- Li4Zr7Se16 (space group R-3m): ML-r²SCAN modulus of elasticity 43.6 GPa
- O17H14CuN3S (space group P-1): ML-r2SCAN+rVV10 modulus of elasticity 28.4 GPa